Output of a DFT surrogate for materials that may not exist (not calculations).

With ML-DFT (r2SCAN), we obtain for HgMg$_2$S$_3$ (Fdd2, orthorhombic) (300 K) a thermal diffusivity α (lattice only) of 1.0 mm²/s.

Calculations on Ca$_2$Ga$_4$Pd$_3$ (Cmce, orthorhombic) with ML-DFT (r2SCAN) yield a visible light transmission (VLT) through a 10 nm film of 33 %.

With ML-DFT (r2SCAN), we obtain for BO$_{12}$P$_3$TiZn (R3c, rhombohedral) an estimated minimum direct band gap with spin-orbit coupling of 3.0 eV.

With ML-DFT (r2SCAN), we obtain for Gd3Ag2Al3 (Cmcm) a 66 component of the elastic stiffness tensor in Voigt notation of 40 GPa.